## SrZn₂Ge in Cmcm, #63
ML-r2SCAN meta-GGA results
hydrostatic bulk modulus: 54 GPa

## BiAlFeO₆ in P-31c, #163
ML-r2SCAN meta-GGA results
hydrostatic bulk modulus: 170 GPa

## Cu₃PoO₃Cl in R3m, #160
ML-r2SCAN meta-GGA results
hydrostatic bulk modulus: 64 GPa

## LaSF in P6₃/mmc, #194
ML-r2SCAN meta-GGA results
hydrostatic bulk modulus: 94 GPa